Estimates from a network trained on simulations for real and hypothetical materials (not first-principles results):

With ML-r2SCAN+rVV10, we obtain for VN$_{7}$O$_{8}$F$_{24}$ [#14] an effective mass of holes of 39 m_0.